Machine-learning estimates, not calculations

Ag(111) on B-ended ZrB2(0001) (aluminium diboride structure); ML-estimated r2SCAN+rVV10 (remark: this method has passed no lab check, and failed one on pairs that react); reversible work per unit area to separate the interface into two free surfaces: 2.9 J/m^2